Approximate values from a learned model (not calculations)

With ML-HSE, we obtain for BeRb2S4Sn (I-4) a predicted band gap of 3.5 eV.
Calculations on ordered Mg0.25Zn0.75S (P-43m) with ML-HSE yield a predicted band gap of 3.5 eV.
With ML-HSE, we obtain for CuSeSnSr (F-43m) a predicted band gap of 0.0 eV.
With ML-HSE, we obtain for GeInKSe4 (P1) a predicted band gap of 2.7 eV.
Calculations on Ag3Ca3F18La2Sc (P3) with ML-PBE0 yield a predicted band gap of 6.0 eV.
With ML-HSE, we obtain for C18H32CdN6O8 (C2) a predicted band gap of 6.2 eV.
With ML-DD-RSH-CAM with spin-orbit coupling, we obtain for O6Sc2SiSr (Cc) a predicted band gap of 7.8 eV.
With ML-HSE, we obtain for Ce2N6Na3Np (C2/m) a predicted band gap of 2.3 eV.
With ML-HSE, we obtain for Ba5In2Sb6 (Pbam) a predicted band gap of 0.4 eV.
Calculations on Ba6VP2O (P21/c) with ML-HSE yield a predicted band gap of 0.0 eV.
Calculations on Ag3Fe8MgPd36 (P4/mmm) with ML-HSE yield a predicted band gap of 0.0 eV.
With ML-HSE, we obtain for C11H19ClNNbOSi (P-1) a predicted band gap of 3.7 eV.
Calculations on F13O4Sb3SeV2 (P-1) with ML-HSE yield a predicted band gap of 3.7 eV.
Calculations on Ag2AlGaO4 (P2/m) with ML-HSEsol yield a predicted band gap of 2.4 eV.
Calculations on MgZr(AsO4)2·4H2O (P-1) with ML-HSE yield a predicted band gap of 6.2 eV.
With ML-HSE, we obtain for Ge3O9RbTa (P-6c2) a predicted band gap of 5.5 eV.
Calculations on Zn3CdSe4 (Pmn21) with ML-QSGW yield a predicted band gap of 3.0 eV.
Calculations on Ba5Ca6Hg4Ra5Te20 (P-1) with ML-HSE yield a predicted band gap of 1.8 eV.
Calculations on CsAgGeF6 (P312) with ML-HSE06 with spin-orbit coupling yield a predicted band gap of 5.2 eV.
Calculations on Fr6Ag2ICl3F12 (C2/m) with ML-HSE yield a predicted band gap of 2.5 eV.
With ML-HSE, we obtain for C10H10N2O4 (P-1) a predicted band gap of 3.6 eV.
Calculations on K2Se4SnZn (I-42m) with ML-HSE yield a predicted band gap of 2.6 eV.
With ML-HSE, we obtain for GdO3Sc (R-3) a predicted band gap of 6.0 eV.
With ML-DD-r2SCANH with spin-orbit coupling, we obtain for As6Cs2Rb4Sn3 (Amm2) a predicted band gap of 1.7 eV.
Calculations on BaNd3O6 (R-3) with ML-HSE (remark: 4f levels left out) yield a predicted band gap of 0.0 eV.
Calculations on Cu2IInO6 (R3) with ML-HSE yield a predicted band gap of 1.0 eV.
Calculations on Ta3TeBr4Cl3 (P3m1) with ML-HSE yield a predicted band gap of 1.6 eV.
With ML-HSE, we obtain for LaSTe (P2_1) a predicted band gap of 0.1 eV.
With ML-HSE, we obtain for CrTi4O11 (P-1) a predicted band gap of 2.8 eV.
With ML-HSE, we obtain for Rb2S (Fm-3m) a predicted band gap of 3.0 eV.
Calculations on Ca7Mn4O12V (P3m1) with ML-PBE0 yield a predicted band gap of 3.4 eV.
Calculations on AcAs2Ni2 (I4/mmm) with ML-HSE yield a predicted band gap of 0.0 eV.